Task: estimate the ML-r2SCAN+rVV10 result for La12Ga3Te3Br4Cl2 [P4/nmm].
Answer: Drude plasma energy ħΩ_p 2.41 eV

Task: estimate the ML-r2SCAN+rVV10 with HSE06 band edges result for K-terminated KMgF3(001) (cubic perovskite structure) covered by Pt(001).
Answer: electron barrier height 6.19 eV